Calculated results with some random noise added

The N–N complex (N_O–N_O) in monoclinic hafnia was studied in approximate hybrid DFT (HSE06), where its transition level below conduction band (+4/+3) equals 4.44 eV.